Task: estimate the ML-r2SCAN result for Yb3Si5/ZnTe(001).
Answer: interfacial energy σ 0.1 J/m2

Task: estimate the ML-r2SCAN result for YIr/AlN(10-10).
Answer: interfacial energy σ 1.4 J/m2

Q: What does ML-r2SCAN give for CaAu5/6H-SiC(000-1)?
A: The interfacial energy σ is 1.2 J/m2.

Q: What does ML-r2SCAN give for Sc5Sn3 on Cd2SeTe(001)?
A: The interfacial energy σ is -0.9 J/m2.